Values estimated by a neural network for possibly hypothetical materials

We ran ML-r2SCAN+rVV10 shifted to the HSE06 gap on Ba9Sb2Te5Se4 in P21/m and found that its optical absorption edge at 1 μm⁻¹ (direct transitions only) is 1.67 eV.

We ran ML-r2SCAN+rVV10 shifted to the HSE06 gap on CsGdZnS3 in Cmcm, orthorhombic and found that its optical absorption edge at 1 μm⁻¹ (direct transitions only) is 3.84 eV.